formula & space group & functional & estimated VBM–CBM gap [eV] \\
\hline
manganese silver palladium selenide Mn₂Ag₂Pd₄Se₉ & P3̄m1, no. 164 & ML-HSE06 & 0.00 \\
TiCF₇ & P2, no. 3 & ML-HSE06 & 5.62 \\
Li₃Br₂F & P3m1, no. 156 & ML-HSE06 & 6.01 \\
C₁₂H₁₆N₂O₅ & P1̄, no. 2 & ML-HSE06 & 3.87 \\
Co(C₄H₆N₂)(HPO₃) & P2₁2₁2₁, no. 19 & ML-HSE06 & 4.40 \\
BaBiO(BO₃) & C2/m, no. 12 & ML-HSE06 & 4.41 \\
ytterbium lead oxide Yb₇Pb₃O₂ & Cmmm, no. 65 & ML-HSE06 & 0.00 \\
PbNb₃O₇N & Cm, no. 8 & ML-HSE06 & 2.91 \\